Estimates, from a fitted model

Columns: ML-estimated κ_L [W/(m K)]; ML-estimated formation enthalpy [eV/atom]; ML-estimated Debye temperature [K]; ML-estimated melting point [K]; ML-estimated tensile modulus [GPa]
AlFePd2, 5.6 -0.55 302 1551 134
Fe1 Ga6 Ni1, 1.76 -0.28 365 916 154
Gd2HfSe5, 1.44 -1.86 235 1813 92
Cu0.01Bi2S2.4Se0.6, 0.92 -0.31 185 996 48.8
Ag2 Ba1 Te2, 0.498 -0.88 148 1296 36.7
O0.37P1.63 [R3m, no. 160], 7.1 -0.48 305 738 41.9
Ag3 As6 Cd4 Rb1 Zn3, 0.91 -0.25 209 1071 65
Al1 Li1 S2, 10.9 -1.50 420 1498 60
CaZn1.7Cd0.3Sb2, 1.65 -0.52 230 1191 51
Mg1 Ni1 P1, 4.53 -0.69 429 1386 150
InGeS3, 3.00 -0.61 225 1079 47.5
As1 Cs1 S4 Sr1, 0.75 -1.19 184 1026 25.4
Ba3 Ge1 Te1, 0.60 -1.13 164 1433 35.0
Nd0.85Fe3.6Os0.4Sb12, 1.16 -0.20 294 1200 136
Eu0.799Sr0.141Fe4Sb12.08, 1.55 -0.21 282 1149 123
Gd1 In2 Zn2, 2.97 -0.40 237 1129 89
ZrCo0.72Ir0.28Sb, 10.2 -0.86 354 1965 198
HoN2, 13.1 -1.14 424 1984 251
Au0.135Fe0.015Cu0.15Te0.7, 1.12 -0.08 182 813 54
In2 Rb2 Se3 [P21/c, no. 14], 0.66 -1.01 156 1001 27.4
Ba0.8648Zn0.0552Fe4Sb12.04, 1.88 -0.20 294 1152 128
Cu1.13Ni0.05Mn0.83P0.99, 2.54 -0.32 344 1268 134
La0.89Fe3.8Co0.2Sb12.02, 1.46 -0.22 306 1204 140
Cd1 Mg1 Se2, 5.7 -1.08 211 1465 42.8